Estimates, from a fitted model

Columns: ML-estimated heat of formation [eV/atom]; ML-estimated incompressibility [GPa]; ML-estimated Debye temperature [K]
Sr4Tb3N2Cl11 is -2.52 41.1 233
Sr3FeH3Br3Cl2 is -1.72 29.9 214
DyY9Mg2Hg6 is -0.49 62 208
SBr4 is -0.13 8.6 116
Cs2KLuCl6 (space group Fm-3m) is -2.50 19.6 171
NbH4 is -0.04 90 446
Ag2Cr3O10 (space group Pbca) is -1.30 40.4 255
ZnCr3N is -0.27 196 549